Surrogate-model predictions for materials that may not exist (not first-principles results)

When Pb5Zr2Ti3O15 (Pmm2) is calculated with ML-DD-RSH-CAM with r2SCAN's spin-orbit coupling, the predicted energy band gap is 3.6 eV.

When monoclinic CsRbBi2SbO9As (Pm, no. 6) is calculated with ML-DD-r2SCANH with spin-orbit coupling, the predicted energy band gap is 4.6 eV.